Surrogate-model predictions

Formula; Case; Method; Remark; Result
bixbyite Sc2O3; Fe on Sc's site next to S on O's site; estimated HSE06; shallow levels aren't counted; ε(-2/-3) above the valence band maximum 5.67 eV
wurtzite GaN; interstitially diffusing Bi with charge +1; ML-predicted r2SCAN; -; migration barrier 1.46 eV